Estimated by a model fitted to DFT

Pnna BiNbO4(010) deposited on F-43m ZnSe(110) was studied in ML-r²SCAN+rVV10, where its separation work equals 0.44 J/m².
Within ML-r²SCAN+rVV10, Pnnm Pd2B(010) deposited on Fm-3m LaTe(100) is found to have a separation work of 2.1 J/m².